formula & space group & theory & room-temperature resistivity [μΩ-cm] \\
\hline
Hf2Al3 & Fdd2 & ML-GGA-PBEsol & 33.2 \\
Sb5Sr6Zr4 & R-3m & ML-r²SCAN & 89 \\
InLa4NSb & Cmcm & ML-GGA-PBEsol & 134 \\
Au5C3N2Ti10 & P6_3/mmc & ML-r²SCAN & 73 \\
GeLaPt & P4/nmm & ML-r²SCAN & 93 \\
NiRh5Si2 & P4/mmm & ML-r²SCAN & 24.4 \\
Ni2IrCu & Pmma & ML-r²SCAN & 12.5 \\
HgNSi & P-3m1 & ML-GGA-PBEsol & 14.0 \\
Ni3Pt2Sn4 & P3m1 & ML-r²SCAN & 10.0 \\
C28Sc6Ta12U3V12 & Pm & ML-GGA-PBEsol & 70 \\
Ag2Pd5Pt2 & P-1 & ML-r²SCAN & 16.4 \\
GeHfTi & P-6m2 & ML-r²SCAN & 29.7 \\
PaPb3 & Pm-3m & ML-PBEsol + SOC & 29.4 \\
As3CaGe3Pd6Sr2 & I4/mmm & ML-r²SCAN & 36.7 \\
Sc2CoAs & R-3m & ML-r²SCAN & 47 \\
Cu3RuS4 & I-42m & ML-r²SCAN & 87 \\
Ca4Fe9Ge15La2 & Imm2 & ML-r²SCAN & 171 \\
CPr3Sn & Fd-3m & ML-PBEsol + SOC & 72 \\
Al14Ir2Lu7Tb7Zn15Zr & P4mm & ML-r²SCAN & 41.3 \\
CrS & P63/mmc & ML-r²SCAN & 55 \\
Fe2Ge2PaPd2Sn & I-4m2 & ML-r²SCAN & 73 \\
Y3Ru7B2 & R-3m & ML-r²SCAN & 85 \\
Ta3Ag & Pm-3m & ML-r²SCAN & 28.8 \\
IrLi3 & P-6m2 & ML-PBEsol + SOC & 18.4 \\
AsMgPt & F-43m & ML-PBEsol + SOC & 30.3 \\
HfZr3Si4 & Pm & ML-r²SCAN & 24.4 \\
TiAgAu2P5 & C2/m & ML-r²SCAN & 63 \\
Mo2CH & P3m1 & ML-GGA-PBEsol & 12.4 \\
Mg3Pd2Te7 & P-3m1 & ML-r²SCAN & 76 \\
NbSb3Ti2Zn3 & C2/m & ML-GGA-PBEsol & 81 \\
Co8Ni6Pd3Sn4Zr18 & P6_3mc & ML-GGA-PBEsol & 180 \\
Ga2PtSm & P4/nmm & ML-r²SCAN & 39.7 \\